These calculated values have been blurred a little, so none is exact

HfZrO4 in Pc, (La_Hf + Sr_Hf) complex, alloy with ordered site occupancy
functional: approximate HSE06
remark: the host may rearrange around La_Hf–Sr_Hf(+2); the host may rearrange around La_Hf–Sr_Hf(+1)
transition level above valence band (+2/+1): 1.03 eV

alpha-Al2O3 in R-3c, (Mg_Al + V_O) complex
functional: approximate HSE06
remark: at or just beyond a band edge in HSE06
transition level above valence band (-1/-3): 7.61 eV

2H-AlN, (Ge_Al + S_N) complex
functional: approximate HSE06
transition level above valence band (0/-1): 4.7 eV

4H-SiC, (Be_Si + Sc_Si) complex
functional: approximate HSE06
remark: Be_Si–Sc_Si can rearrange into a lower defect
transition level above valence band (-1/-2): 1.2 eV

monoclinic HfO2, S_O
functional: approximate HSE06
remark: the host may rearrange around S_O(+6); S_O(+6) may not be converged
transition level above valence band (+6/+4): 1.2 eV

monoclinic ZrO2 in P21/c, Ca on Zr's site next to N on O's site
functional: approximate HSE06
remark: the host may rearrange around Ca_Zr–N_O(0)
transition level above valence band (+1/0): 2.01 eV

beta-Ga2O3 in C2/m, (Ca_Ga + In_Ga) complex
functional: approximate HSE06
transition level above valence band (+1/0): 0.74 eV